Estimates for ideal, clean interfaces

ScSe(100) [Fm$\bar{3}$m]/LaBi(100) [Fm$\bar{3}$m] interface by ML-estimated r2SCAN+rVV10 => work of separation 0.5 J/m2
R-3m Pt3Te4(0001) on Fm-3m ZrO2(111) by ML-estimated r2SCAN+rVV10 (remark: this method failed a lab check: work of separation) => work of separation 0.3 J/m2
TmAu(111) [Pm$\bar{3}$m]/TaN(10$\bar{1}$0) [P$\bar{6}$2m] interface by ML-estimated r2SCAN+rVV10 => work of separation 3.6 J/m2
CsO(010) [Immm]/CaO$_2$H$_2$(0001) [P$\bar{3}$m1] interface by ML-estimated r2SCAN+rVV10 => work of separation 0.4 J/m2